Task: estimate the ML-r²SCAN+rVV10 result for melt-quenched amorphous Se0.45Sb0.35Ge0.2 (remark: a learned potential made the glass).
Answer: gravimetric density 5.21 g/cm^3

Task: estimate the ML-r2SCAN meta-GGA result for La3 O6 Pu1 [P2_1/m].
Answer: shear elastic modulus 44.7 GPa

Task: estimate the ML-r²SCAN with hybrid band edges result for Ge with an a-InTaO4 overlayer (remark: a learned potential made the glass; this method failed a lab check).
Answer: CBO (InTaO4 − Ge) 1.07 eV

Q: What does ML-r2SCAN meta-GGA give for B2 Ni3 Si6 V2 [R32]?
A: The resistivity ρ at 300 K is 36.9 μΩ cm.